Task: estimate the ML-HSE06 result for In3SiCAs3 (Pm).
Answer: net magnetic moment 0.000 μB per atom

Q: What does ML-r2SCAN give for Bi4Os3Pb9Se6 (bismuth osmium lead selenide) (C2/m)?
A: The net magnetic moment is 0.000 μB per atom.

Task: estimate the ML-r2SCAN result for BaIrIn4 (Pmma).
Answer: density 8.45 g/cm³

Q: What does ML-r²SCAN+rVV10 with HSE06 band edges give for orthorhombic K2S3 (010) on a cubic SrF2 (111) substrate?
A: The conduction offset (film less substrate) is -1.94 eV.